{"formula": "cubic VN(100)/scheelite-type SrZnF₄(001) interface", "xc": "ML-r2SCAN+rVV10 with HSE06 band edges", "remark": "this method failed a lab check", "n-type Schottky barrier [eV]": 1.2}
{"formula": "cubic HfC(100)/cubic LiBr(100) interface", "xc": "ML-r2SCAN+rVV10 with HSE06 band edges", "remark": "this method failed a lab check", "n-type Schottky barrier [eV]": 3.2}